Surrogate-model predictions

When Ti-terminated Ti3SiC2(0001) covered by Ir(111) is calculated with estimated r2SCAN+rVV10 (remark: this method has passed no lab check, and failed one on pairs that react), the work of interfacial separation per unit area is 6.1 J m-2.
We ran estimated r2SCAN+rVV10 on a Co2FeSi(100) (Fm-3m)/TaC(100) (Fm-3m) junction and found that its interface separation energy is 3.6 J m-2.
We ran estimated r2SCAN+rVV10 on a LaRh2(111) (Fd-3m)/ZrNi3(0001) (P63/mmc) junction and found that its interface separation energy is 3.5 J m-2.
We ran estimated r2SCAN+rVV10 on Mo2C(101) covered by Ni(001) (remark: this method has passed no lab check, and failed one on pairs that react) and found that its work of interfacial separation per unit area is 4.3 J m-2.
We ran estimated r2SCAN+rVV10 on Li2O(111) covered by V(110) (remark: this method failed a lab check: a work of adhesion's change between two substrates) and found that its work of interfacial separation per unit area is 0.8 J m-2.
We ran estimated r2SCAN+rVV10 on Pa-3 PdSb2(111) on Fd-3m ZrMo2(111) and found that its interface separation energy is 4.1 J m-2.
We ran estimated r2SCAN+rVV10 on a SrZrN2(10-14) (R-3m)/RuSi(110) (P213) junction and found that its interface separation energy is 1.9 J m-2.
When a BP(111)B (F-43m)/V2O5(001) (P21/m) junction is calculated with estimated r2SCAN+rVV10, the interface separation energy is 1.4 J m-2.
When a Ca2Si(100) (Pnma)/Ba3As2O8(0001) (R-3m) junction is calculated with estimated r2SCAN+rVV10, the interface separation energy is 0.9 J m-2.
When a Fe3Al2Si4(021) (Cmcm)/V6Si5(110) (Ibam) junction is calculated with estimated r2SCAN+rVV10, the interface separation energy is 3.6 J m-2.
We ran estimated r2SCAN+rVV10 on a ZnTe(110) (F-43m)/MgH2(100) (P42/mnm) junction and found that its interface separation energy is 0.6 J m-2.
When a Ta(100) (Im-3m)/LaSn3(111) (Pm-3m) junction is calculated with estimated r2SCAN+rVV10, the interface separation energy is 2.8 J m-2.
When a ZrTe3(001) (P21/m)/CuInS2(101) (I-42d) junction is calculated with estimated r2SCAN+rVV10 (remark: this method failed a lab check: work of separation), the interface separation energy is 0.3 J m-2.
We ran estimated r2SCAN+rVV10 on a BiPO4(10-10) (P3121)/CaZn2As2(0001) (P-3m1) junction and found that its interface separation energy is 0.5 J m-2.
When Ti-terminated Ti3SiC2(0001) covered by Sr(111) is calculated with estimated r2SCAN+rVV10 (remark: this method has passed no lab check, and failed one on pairs that react), the work of interfacial separation per unit area is 1.8 J m-2.
When a Ta2Ni(110) (I4/mcm)/PbS(110) (Fm-3m) junction is calculated with estimated r2SCAN+rVV10 (remark: this method failed a lab check: work of separation), the interface separation energy is 2.7 J m-2.